Predictions of a model fitted to DFT for known or invented materials:

When CoAl(110) in contact with tetragonal zirconia-structured ZrO2(101) is calculated with ML-r2SCAN+rVV10 with HSE06 band edges, the Schottky barrier height for electrons is 1.69 eV.

When Ag(001) on NaCl(001) (rock salt structure) is calculated with ML-r2SCAN+rVV10 with HSE06 band edges, the Schottky barrier height for electrons is 2.63 eV.

When NiAl(110) on CeO2(110) (fluorite structure) is calculated with ML-r2SCAN+rVV10 with HSE06 band edges, the Schottky barrier height for electrons is 0.72 eV.

When Zn(0001) on LiNbO3(11−20) (lithium niobate structure) is calculated with ML-r2SCAN+rVV10 with HSE06 band edges, the Schottky barrier height for electrons is 0.55 eV.

When Os(0001) in contact with YTaO4(−111) is calculated with ML-r2SCAN+rVV10 with HSE06 band edges, the Schottky barrier height for electrons is 2.14 eV.

We ran ML-r2SCAN+rVV10 with HSE06 band edges on Tl(0001) in contact with Mg-terminated KMgF3(001) and found that its Schottky barrier height for electrons is 4.08 eV.

When Ti(0001) on Sc2O3(110) (bixbyite structure) is calculated with ML-r2SCAN+rVV10 with HSE06 band edges, the Schottky barrier height for electrons is 1.14 eV.

We ran ML-r2SCAN+rVV10 with HSE06 band edges on Ni(111) in contact with TiO2-terminated BaTiO3(001) and found that its Schottky barrier height for electrons is 0.14 eV.

When Tl(0001) on Al2SiO5(001) (andalusite structure) is calculated with ML-r2SCAN+rVV10 with HSE06 band edges, the Schottky barrier height for electrons is 3.14 eV.

When Cr(110) in contact with CaMoO4(001) is calculated with ML-r2SCAN+rVV10 with HSE06 band edges, the Schottky barrier height for electrons is 0.57 eV.

When CoAl(110) in contact with HfSiO4(101) is calculated with ML-r2SCAN+rVV10 with HSE06 band edges, the Schottky barrier height for electrons is 3.48 eV.

When NiAl(110) on MgGa2O4(001) (spinel structure) is calculated with ML-r2SCAN+rVV10 with HSE06 band edges, the Schottky barrier height for electrons is 1.26 eV.

We ran ML-r2SCAN+rVV10 with HSE06 band edges on CuPd(110) in contact with LiF(001) and found that its Schottky barrier height for electrons is 6.39 eV.

When NiAl(110) in contact with ZnO(11−20) is calculated with ML-r2SCAN+rVV10 with HSE06 band edges, the Schottky barrier height for electrons is -0.07 eV.

When Cu3Au(111) in contact with LiF(001) is calculated with ML-r2SCAN+rVV10 with HSE06 band edges, the Schottky barrier height for electrons is 6.42 eV.

When Pt3Sn(111) on MgF2(100) (rutile structure) is calculated with ML-r2SCAN+rVV10 with HSE06 band edges, the Schottky barrier height for electrons is 3.07 eV.